1. NaCl-type InTe(111)/trigonal La2O3(0001) contact: ML-r²SCAN+rVV10 with HSE06 band edges (remark: this method failed a lab check) electron barrier 2.39 eV
2. CeZnN2 [#156]: an ML model of a calculation of effective masses (r²SCAN on HSE06's structure, without spin-orbit coupling) mean hole mass 1.22 mₑ